Machine-learning estimates, not calculations

compound & system & theory & complex binding energy for total charge -1 [eV] \\
\hline
diamond (C) & B_C-Si_C pair & ML-HSE06 & -1.37 \\